Q: What does ML-r2SCAN+rVV10 give for monoclinic C$_{9}$H$_{15}$N$_{9}$OZn (space group Cc)?
A: The mean electron effective mass is 8 electron masses.

Task: estimate the ML-r²SCAN result for trigonal LiSc(SeO$_{4}$)$_{2}$ (space group P$\bar{3}$m1).
Answer: mean electron effective mass 1.0 electron masses

Task: estimate the ML-r²SCAN result for triclinic Cu$_{2}$ZrO$_{4}$ (space group P$\bar{1}$).
Answer: mean electron effective mass 4 electron masses

Task: estimate the ML-r²SCAN result for Ca2SiO4 (space group Pnma).
Answer: mean electron effective mass 0.5 electron masses

Q: What does ML-r²SCAN give for monoclinic Ag$_{2}$Cr$_{2}$SbS$_{6}$ (space group C2/m)?
A: The mean electron effective mass is 2.2 electron masses.

Task: estimate the ML-r2SCAN+rVV10 result for triclinic KLiPb$_{2}$Br$_{2}$O$_{4}$ (space group P$\bar{1}$).
Answer: mean electron effective mass 0.5 electron masses

Q: What does ML-r2SCAN+rVV10 give for monoclinic Cs$_{6}$Au$_{2}$I$_{3}$Br (space group C2/m)?
A: The mean electron effective mass is 0.7 electron masses.

Q: What does ML-r2SCAN+rVV10 give for trigonal Tl$_{3}$GaF$_{6}$ (space group P$\bar{3}$1c)?
A: The mean electron effective mass is 0.7 electron masses.

Task: estimate the ML-r2SCAN+rVV10 result for orthorhombic LiIn$_{2}$S$_{3}$Br (space group Pnma).
Answer: mean electron effective mass 0.4 electron masses

Task: estimate the ML-r²SCAN result for Ni2Zr3S8 (space group C2/m).
Answer: mean electron effective mass 0.8 electron masses

Q: What does ML-r²SCAN give for DyPO2(IO3)4·H2O (space group P2_1)?
A: The mean electron effective mass is 2.7 electron masses.

Task: estimate the ML-r²SCAN result for monoclinic Zn$_{2}$Al$_{2}$O$_{5}$ (space group P2$_{1}$).
Answer: mean electron effective mass 0.4 electron masses

Task: estimate the ML-r2SCAN+rVV10 result for orthorhombic Cu$_{2}$InSbS$_{4}$ (space group Cmc2$_{1}$).
Answer: mean electron effective mass 0.5 electron masses

Task: estimate the ML-r²SCAN result for LiBaF3 (space group R3c).
Answer: mean electron effective mass 0.7 electron masses

Task: estimate the ML-r²SCAN result for rhombohedral Si$_{4}$PtO$_{6}$ (space group R$\bar{3}$c).
Answer: mean electron effective mass 1.8 electron masses

Q: What does ML-r2SCAN+rVV10 give for AsSBr (space group P21/c)?
A: The mean electron effective mass is 0.8 electron masses.

Task: estimate the ML-r²SCAN result for Mn2Mo(CN)6 (space group P-31m).
Answer: mean electron effective mass 1.5 electron masses

Q: What does ML-r²SCAN give for triclinic SrY$_{2}$Si$_{2}$O$_{7}$F$_{2}$ (space group P$\bar{1}$)?
A: The mean electron effective mass is 0.6 electron masses.

Task: estimate the ML-r2SCAN+rVV10 result for C12H17KO (space group P21).
Answer: mean electron effective mass 5 electron masses

Task: estimate the ML-r²SCAN result for Sc3GaO6 (space group P21/m).
Answer: mean electron effective mass 1.3 electron masses

Q: What does ML-r²SCAN give for rhombohedral Li$_{4}$TaH$_{9}$ (space group R3)?
A: The mean electron effective mass is 1.3 electron masses.

Task: estimate the ML-r2SCAN+rVV10 result for SrBe7H32N8Cl24 (space group Cc).
Answer: mean electron effective mass 0.6 electron masses

Task: estimate the ML-r²SCAN result for hexagonal BaGa$_{3}$Sc$_{9}$O$_{19}$ (space group P6$_{3}$/mmc).
Answer: mean electron effective mass 1.1 electron masses

Q: What does ML-r2SCAN+rVV10 give for monoclinic BeTl$_{3}$I$_{2}$Cl$_{3}$ (space group Cm)?
A: The mean electron effective mass is 0.6 electron masses.